Estimated by a model fitted to DFT

At the ML-r2SCAN level, vacancy-mediated Se_Ir (V_Ir partner) in fcc Ir shows an activation energy for migration of 2.04 eV. At the ML-HSE06 level, the C_Al substitutional defect paired with the I_O substitutional defect at nearest-neighbour distance in α-Al2O3 shows a binding energy of the complex formed via C_Al(+1) + I_O(+1) → C_Al–I_O(+2) of 1.4 eV. At the surrogate HSE06 level, the Cd_Sc-Ga_Sc complex in C-type Sc2O3 shows a binding energy (positive if they attract) (Cd_Sc(0) + Ga_Sc(0) → Cd_Sc–Ga_Sc(0)) of 0.21 eV. According to ML-estimated HSE06, the nearest-neighbour configuration of one Ge atom in place of a host Zr atom and the S-on-O substitution in monoclinic ZrO2 (P21/c) has a binding energy (positive if they attract) (Ge_Zr(-2) + S_O(0) → Ge_Zr–S_O(-2)) of 0.67 eV. At the surrogate HSE06 level, the nearest-neighbour pair of a single Bi atom replacing Si and the H interstitial in 4H-SiC (remark: shallow levels aren't counted) shows a E(+2/0) − E_VBM of 1.12 eV. At the ML-HSE06 level, Al on Ge's site next to interstitial Na in quartz-type GeO2 shows a binding energy for E_F pinned at the host's own trapped hole's level of -0.16 eV. According to estimated r2SCAN, F migration by the vacancy mechanism in BeO (P63mc) (wurtzite, on O's site, paired with a vacancy of O, charge +1) has a migration barrier of 4.7 eV. At the ML-estimated HSE06 level, the Ti_Ga-Mn_i pair in zinc-blende GaAs shows a fixed-charge binding energy (q = 0) of 0.47 eV. At the ML-estimated HSE06 level, Cd at a Si site next to Se at an O site in sinoite (Si2N2O) (remark: shallow levels aren't counted) shows a transition level for -1/-2 relative to the VBM of 3.43 eV. According to ML-estimated HSE06, a complex of an Y atom occupying a Mg site and an extra, interstitial N atom in B1 MgO (remark: shallow levels aren't counted) has a +3/+2 charge-state transition energy above the VBM of 0.55 eV. At the estimated r2SCAN level, N_Co–V_Co pair in Co (hcp) shows a migration energy of 0.93 eV. At the ML-predicted HSE06 level, the Sn_Hf-V_O pair in polar orthorhombic HfO2 (Pca21) (remark: shallow levels aren't counted) shows a E(+2/0) − E_VBM of 3.29 eV. According to ML-predicted r2SCAN, interstitial Re diffusion in BN (F-43m) (zinc-blende, charge 0) has a migration enthalpy of 1.96 eV. At the surrogate HSE06 level, the nearest-neighbour configuration of the Ge vacancy and one Sn atom in place of a host Ge atom in zinc-blende SiGe (F-43m) (an ordered alloy) shows a complex binding energy with E_F at the conduction band's bottom of 0.47 eV. According to ML-predicted HSE06, Ta substituting for Al with the Cl interstitial as its nearest neighbour in zinc-blende AlAs (remark: shallow levels aren't counted) has a 0/-1 ionization level above the VBM of 1.65 eV. According to ML-r2SCAN, interstitial Ti, q = +2 in In2O3 (bixbyite) has a diffusion barrier of 1.46 eV. At the estimated HSE06 level, Ga on Si's site next to Ge on Hf's site in HfSiO4 (I41/amd) shows a binding energy (positive if they attract) (between neutral defects) of 0.58 eV. At the surrogate r2SCAN level, Al atom at an interstitial site carrying total charge +1 in zinc-blende ZnS shows a hopping barrier for long-range diffusion of 1.05 eV. At the ML-predicted HSE06 level, a Fe atom occupying a Zn site paired with an Y_Ga substitution in InGaZnO4 (P2/m) (an ordered alloy) shows a binding energy when E_F lies at the conduction band's bottom of 0.13 eV. According to estimated HSE06, an extra Li atom between lattice sites paired with a single P vacancy at nearest-neighbour distance in zinc-blende GaP (remark: shallow levels aren't counted) has an energy of the +2/0 transition above the valence band top of 0.78 eV. At the estimated HSE06 level, Ca on the La sublattice paired with Ta substituting for Al at nearest-neighbour distance in rhombohedral LaAlO3 shows a binding energy of the neutral pair of 4.93 eV. At the ML-predicted HSE06 level, B substituting for Al next to a single O atom replacing N in w-AlN shows a binding energy (positive if they attract) (B_Al(0) + O_N(-1) → B_Al–O_N(-1)) of 0.9 eV. According to ML-HSE06, a tin atom occupying a germanium site beside chromium in place of one germanium atom in diamond-cubic Ge has a binding energy evaluated at the valence band's top of 0.01 eV. According to estimated HSE06, a nearest-neighbor pair of strontium substituting for cadmium and phosphorus substituting for tellurium in zinc-blende CdTe has a binding energy (positive if they attract) (Fermi level at the valence band's top) of 0.46 eV.